{"compound": "Ba3YCr2B36", "space_group": "C2/m", "method": "ML-DFT (r2SCAN)", "Drude plasma energy ħΩ_p [eV]": 1.35}
{"compound": "orthorhombic Rh3Ir2Sn2V3Ti6", "space_group": "Immm, No. 71", "method": "ML-DFT (r2SCAN)", "Drude plasma energy ħΩ_p [eV]": 2.00}
{"compound": "monoclinic silver tin arsenide (Ag3Sn6As)", "space_group": "P21/m, No. 11", "method": "ML-DFT (r2SCAN)", "Drude plasma energy ħΩ_p [eV]": 3.79}
{"compound": "tetragonal magnesium rhodium gallium silicide (Mg2Rh4GaSi)", "space_group": "P4/mmm, No. 123", "method": "ML-DFT (r2SCAN)", "Drude plasma energy ħΩ_p [eV]": 4.73}
{"compound": "orthorhombic LaMg7Ni5 intermetallic", "space_group": "Imm2, No. 44", "method": "ML-DFT (r2SCAN)", "Drude plasma energy ħΩ_p [eV]": 3.10}
{"compound": "cubic PdRh4Ni intermetallic", "space_group": "F-43m, No. 216", "method": "ML-DFT (r2SCAN)", "Drude plasma energy ħΩ_p [eV]": 6.07}
{"compound": "tetragonal Y2HfIr4Ga3 intermetallic", "space_group": "P-4m2, No. 115", "method": "ML-DFT (r2SCAN)", "Drude plasma energy ħΩ_p [eV]": 3.26}
{"compound": "orthorhombic TaVNiIr intermetallic", "space_group": "Pmmm, No. 47", "method": "ML-DFT (r2SCAN)", "Drude plasma energy ħΩ_p [eV]": 4.80}